Machine-learning estimates, not calculations

3C-SiC (F-43m), Lu on Si's site next to a vacancy of Si; estimated HSE06 (remark: shallow levels aren't counted); energy of the 0/-1 transition above the valence band top: 1.12 eV